Learned estimates of DFT results for possibly hypothetical materials (not first-principles results):

We ran ML-r2SCAN on Y2O3-SiO2-Sc2O3 glass (34.8 mol% Y2O3 and 13.3 mol% Sc2O3, balance SiO2) (remark: a learned potential made the glass) and found that its formation energy is -3.5 eV atom⁻¹. We ran ML-r2SCAN+U on SrMn2MoO6 [R3] (at a temperature of 300 K) and found that its lattice contribution to thermal conductivity in the isotopically pure limit is 2.3 W/(m K). We ran ML-r2SCAN+rVV10 with HSE06 band edges on the 1L α-In2Se3 (tetrahedral In down)/Ni (111) interface (remark: this method failed a lab check) and found that its electron barrier height is 0.3 eV. We ran ML-r2SCAN with HSE06's shift on Ge9S15Si3Te73 glass (remark: a learned potential made the glass; this method failed a lab check) and found that its predicted optical band gap (Tauc) is 0.6 eV. When Nb on Zr's site in MgZrN2 [I41/amd] is calculated with ML-r2SCAN with HSE06 band edges (remark: further charges may be stable), the (0/+) defect level above the top of the valence band is 1.6 eV. When Sr (111) on SnO (001) is calculated with ML-r2SCAN+rVV10 (remark: this method failed a lab check), the ideal work of separation is 0.6 J/m². When the O_i defect in GeIrO4 [P3121] is calculated with ML-r2SCAN with HSE06 band edges (remark: further charges may be stable), the (0/+) defect level above the top of the valence band is 0.7 eV. When the Zn_Mg defect in ordered Mg0.2Cd0.8Te [R3m] (defect formation energy minimized over growth conditions) is calculated with ML-r2SCAN+rVV10 with HSE06 band edges (remark: further charges may be stable), the formation energy with the Fermi level at midgap is 0.1 eV.